Estimates, from a fitted model

compound | ML-estimated band gap energy [electronvolts]
Ca2WSeO7 | 4.20
SrCaGe₀.₇₅Si₀.₂₅ | 1.00
Tl₆SeCl₄ | 2.10
InP0.96Sb0.04 | 1.25
Sr2ZnSe2Cl2 | 3.06
Sr₂Cr₅HO₁₀ | 2.30
Sr₂PN₃ | 3.39
Cu₃As₀.₃₉In₀.₆₁Se₄ | 0.64
SrTe0.08S0.92 | 4.06
lanthanum tin sulfide (La₂SnS₅) | 1.50
yttrium indium vanadium oxide (YInV₂O₈) | 3.15
cobalt lead chloride (Co₀.₉₈Pb₀.₀₂Cl₃) | 2.18
strontium gallium silver selenide (Sr₄Ga₅AgSe₁₂) | 2.25
Eu₄Cl₀.₀₈I₅.₉₂O | 2.52
Mg₃Sb₄S₆Br₆ | 2.27
Ge₀.₃Te₀.₂Pb₀.₇Se₀.₈ | 0.46
SrCu₀.₂Ag₀.₈OF | 2.79
SiPPd | 0.97
Na₂S₆Si₂Zn | 3.72
SrMn2Se2O11 | 2.01
GaN₀.₉₆As₀.₀₄ | 2.85
potassium rubidium zirconium selenide (K₃.₉Rb₀.₁Zr₃Se₁₅) | 1.85
Sr₄V₂(S₂O₇)₃ | 2.79
strontium magnesium bismuth fluoride (SrMgBiF) | 0.99